1. Rh7Ga3Zn2La (I4mm): ML-r²SCAN plasma frequency 3.64 eV